Estimated by a model fitted to DFT

Ra(100) (Im3̄m) on a ZrGe(110) (Pnma) substrate by ML-estimated r2SCAN+rVV10 → ideal work of separation (W_sep) 1.37 J m-2
FeNi₃(111) (Pm3̄m) on a V₆C₅(0001) (P3₁12) substrate by ML-estimated r2SCAN+rVV10 → ideal work of separation (W_sep) 5.07 J m-2
AlGaN₂(110) (Pmc2₁) [wurtzite (10-10)] on a ZnSiO₃(100) (C2/c) substrate by ML-estimated r2SCAN+rVV10 → ideal work of separation (W_sep) 2.34 J m-2
V₂AlC(0001) (P6₃/mmc) on a Li₃As(0001) (P6₃/mmc) substrate by ML-estimated r2SCAN+rVV10 (remark: this method failed a lab check: work of separation) → ideal work of separation (W_sep) 1.76 J m-2
In(001) (I4/mmm) on a Te(101̄0) (P3₁21) substrate by ML-estimated r2SCAN+rVV10 (remark: this method failed a lab check: work of separation) → ideal work of separation (W_sep) 0.58 J m-2
WSi₂(001) (I4/mmm) on a TaN(101̄0) (P6̄m2) substrate by ML-estimated r2SCAN+rVV10 → ideal work of separation (W_sep) 2.09 J m-2
LaSe(100) (Fm3̄m) on a W(100) (Pm3̄n) substrate by ML-estimated r2SCAN+rVV10 → ideal work of separation (W_sep) 2.25 J m-2
PtIn₂(110) (Fm3̄m) on a Zr₅Si₃(101̄0) (P6₃/mcm) substrate by ML-estimated r2SCAN+rVV10 → ideal work of separation (W_sep) 2.9 J m-2
ScAs(100) (Fm3̄m) on a SnSe(010) (Cmcm) substrate by ML-estimated r2SCAN+rVV10 (remark: this method failed a lab check: work of separation) → ideal work of separation (W_sep) 0.51 J m-2
VRh₃(100) (Pm3̄m) on a SmSF(001) (P4/nmm) substrate by ML-estimated r2SCAN+rVV10 (remark: this method failed a lab check: work of separation) → ideal work of separation (W_sep) 2.63 J m-2
PtSn₂(111) (Fm3̄m) on a Nb₂AlC(0001) (P6₃/mmc) substrate by ML-estimated r2SCAN+rVV10 → ideal work of separation (W_sep) 2.93 J m-2
CdTe(110) (F4̄3m) on a SrAl₄O₇(001) (C2/c) substrate by ML-estimated r2SCAN+rVV10 → ideal work of separation (W_sep) 0.94 J m-2